- MgBeS2 (space group Pmn21), Al on Be's site: ML-DD-RSH-CAM (remark: further charges may be stable) (+/0) level relative to the valence band maximum 4.6 eV
- AlGaN<sub>2</sub>(000-1)/Ti<sub>3</sub>Ga interface: ML-DFT-r2SCAN energy per unit interface area -1.5 J m-2
- rhombohedral Sr<sub>7</sub>Zr(BO<sub>3</sub>)<sub>6</sub> (space group R-3), Ge on the B site (GeB): ML-DFT-HSE06 (remark: further charges may be stable) (0/-) level relative to the valence band maximum 3.3 eV
- orthorhombic Y<sub>6</sub>Ir<sub>5</sub>Cu (space group Immm): ML-DFT-r2SCAN plasma frequency ω<sub>p</sub> 4.1 eV
- triclinic strontium pyroniobate (space group P1): ML-DFT-r2SCAN hole eff. mass 4 m₀
- (101) tetragonal plumbous oxide surface (space group P4/nmm): ML-r2SCAN+rVV10 ionization potential (IP) 4.5 eV
- glassy (HfO<sub>2</sub>)<sub>0.579</sub>(TiO<sub>2</sub>)<sub>0.221</sub>(ZrO<sub>2</sub>)<sub>0.147</sub>(Al<sub>2</sub>O<sub>3</sub>)<sub>0.053</sub>: ML-r2SCAN with HSE06's shift (remark: a learned potential made the glass; this method failed a lab check) predicted Tauc-plot optical bandgap 4.4 eV
- NbGe2 on Ge(001): ML-DFT-r2SCAN energy per unit interface area 1.3 J m-2